ML-r²SCAN gives orthorhombic ScHfNb2Al4 (Amm2, orthorhombic) a V/N of 17.8 Å³/atom. ML-r²SCAN+rVV10 gives tetragonal Ba4SbAs2 (I-42d, tetragonal) a V/N of 36.9 Å³/atom. ML-r²SCAN gives tetragonal Cs2AgCa2F7 (I4/mmm, tetragonal) a V/N of 18.9 Å³/atom. ML-r²SCAN+rVV10 predicts that orthorhombic CePdGa2 (Cmcm, orthorhombic) has a V/N of 19.7 Å³/atom. ML-r²SCAN predicts that monoclinic SrCa(O2)2 (P21/c, monoclinic) has a V/N of 13.6 Å³/atom. ML-GGA-PBEsol gives tetragonal Cu3Ni5Mo (I4/m, tetragonal) a V/N of 11.2 Å³/atom. ML-r²SCAN predicts that orthorhombic LiLa4GdO8 (Cmmm, orthorhombic) has a V/N of 15.4 Å³/atom. ML-r²SCAN+rVV10 predicts that orthorhombic Ba2NiSn6 (Amm2, orthorhombic) has a V/N of 29.6 Å³/atom.